Approximate values from a learned model for real and hypothetical materials (not first-principles results)

When tetragonal V2Te5 (#85) is calculated with ML-r²SCAN+U+rVV10, the estimated band gap is 0.03 eV.

When Ga3ScTe6 (R-3) is calculated with ML-r²SCAN+rVV10, the estimated band gap is 0.51 eV.